Formula & Symmetry & Case & Method & Remark & Result \\
\hline
TiNbN & Cmcm & (021) surface & ML-r²SCAN & - & E_vac − EF 3.8 eV \\
Ce2BiH3 & C2/m & interstitial H & ML-r2SCAN with HSE06 band edges & further charges may be stable & (+1/0) CTL above the VBM 0.5 eV \\